| formula | space group | method | states at the Fermi level [per eV per atom] |
|---|---|---|---|
| Y2IrAu3Al4 | P4mm | ML-r2SCAN | 0.481 |
| Cu$_6$Al$_2$Si | Immm | ML-r2SCAN | 0.236 |
| Cu$_{15}$CaSc$_4$ | P4/mmm | ML-r2SCAN | 0.481 |
| Sr$_2$V$_2$GeSi | P4mm | ML-r2SCAN | 0.322 |